Estimated by a model fitted to DFT

monoclinic HfO2, P–Mn defect pair (P_Hf–Mn_Hf) by ML-predicted HSE06 (remark: shallow levels aren't counted) => trap level Et − Ev (+3/+2) 0.5 eV
hexagonal GaN, C–B defect pair (C_i–B_Ga) by ML-HSE06 => pair binding energy (energy cost of separating the pair) for (B_Ga–C_i) (q = 0) from B_Ga (q = 0) + C_i (q = 0) 1.73 eV
3C-SiC (space group F-43m, No. 216), Co–Be defect pair (Co_i–Be_Si) by surrogate HSE06 (remark: shallow levels aren't counted) => trap level Et − Ev (+1/0) 0.72 eV